Machine-learning estimates, not calculations

{"formula": "3C-silicon carbide", "sg": "F-43m, cubic", "case": "calcium–gallium defect pair (CaC–GaC)", "xc": "ML-predicted HSE06", "remark": "shallow levels aren't counted", "(0/−) thermodynamic transition level below the conduction band edge [eV]": 0.7}